ML-r2SCAN with HSE06 band edges gives a Zr-for-La substitution in La2W2O9 (P-1, No. 2) (defect formation energy minimized over growth conditions) (remark: further charges may be stable) a formation energy with the Fermi level at midgap of 0.10 eV.
ML-r2SCAN with HSE06 band edges gives a Pd-for-Zn substitution in CaZnS2 (Pmc2_1, No. 26) (defect formation energy minimized over growth conditions) (remark: further charges may be stable) a formation energy with the Fermi level at midgap of 1.01 eV.
ML-r2SCAN with HSE06 band edges predicts that a vacant Hf site in Hf2GeO6 (P-31c, No. 163) (defect formation energy minimized over growth conditions) (remark: further charges may be stable) has a formation energy with the Fermi level at midgap of 2.90 eV.
ML-r2SCAN with HSE06 band edges predicts that a Sc-for-Zn substitution in ZnAl2C2 (P-3m1, No. 164) (defect formation energy minimized over growth conditions) (remark: further charges may be stable) has a formation energy with the Fermi level at midgap of 1.44 eV.
ML-r2SCAN with HSE06 band edges gives a vacant S site in AgCd2AlS4 (I-42m, No. 121) (defect formation energy minimized over growth conditions) (remark: further charges may be stable) a formation energy with the Fermi level at midgap of 2.26 eV.
ML-r2SCAN with HSE06 band edges predicts that a F-for-S substitution in Fe4GeS8 (C2/m, No. 12) (defect formation energy minimized over growth conditions) (remark: further charges may be stable) has a formation energy with the Fermi level at midgap of 0.53 eV.
ML-r2SCAN with HSE06 band edges gives W on Al's site in Al2SiO5 (Pnnm) (in the growth that favours it most) (remark: further charges may be stable) a formation energy with the Fermi level at midgap of 1.63 eV.
ML-r2SCAN with HSE06 band edges gives K on Sr's site in SrSn7P10 (Fdd2) (in the growth that favours it most) (remark: further charges may be stable) a formation energy with the Fermi level at midgap of 0.60 eV.
ML-r2SCAN+rVV10 with HSE06 band edges gives a Te-for-S substitution in ordered MoSe0.5S1.5 (P3m1, No. 156) (defect formation energy minimized over growth conditions) (remark: further charges may be stable) a formation energy with the Fermi level at midgap of 0.18 eV.
an ML model of the study of a defect (r2SCAN+rVV10, against HSE06's band edges) gives interstitial Zn in Li9Ag3As4 (I-42m, No. 121) (remark: further charges may be stable) an energy of formation of the defect with the Fermi energy at the gap centre, in the growth limit that favours it of 2.84 eV.
an ML model of the study of a defect (r2SCAN+rVV10, against HSE06's band edges) predicts that interstitial H in ordered LiMgSb0.5As0.5 (I-42d, No. 122) (remark: further charges may be stable) has an energy of formation of the defect with the Fermi energy at the gap centre, in the growth limit that favours it of 1.68 eV.
ML-r2SCAN+rVV10 with HSE06 band edges gives a N-for-O substitution in CdSi2Ag10Se9O (C2/c, No. 15) (defect formation energy minimized over growth conditions) (remark: further charges may be stable) a formation energy with the Fermi level at midgap of 2.01 eV.
ML-r2SCAN+rVV10 with HSE06 band edges predicts that the Mg self-interstitial in ordered Mg0.5Zn0.5Se (I-42d, No. 122) (defect formation energy minimized over growth conditions) (remark: further charges may be stable) has a formation energy with the Fermi level at midgap of 1.49 eV.
an ML model of the study of a defect (r2SCAN+rVV10, against HSE06's band edges) gives interstitial H in GaGeAs (Cmc2_1, No. 36) (remark: further charges may be stable) an energy of formation of the defect with the Fermi energy at the gap centre, in the growth limit that favours it of 1.84 eV.
an ML model of the study of a defect (r2SCAN, against HSE06's band edges) gives Cr on Ge's site in Cu2GeO3 (Cc) (remark: further charges may be stable) an energy of formation of the defect with the Fermi energy at the gap centre, in the growth limit that favours it of 0.77 eV.
ML-r2SCAN with HSE06 band edges predicts that a Pm-for-Ca substitution in monocalcium aluminate (P2_1/m, No. 11) (defect formation energy minimized over growth conditions) (remark: further charges may be stable) has a formation energy with the Fermi level at midgap of -0.40 eV.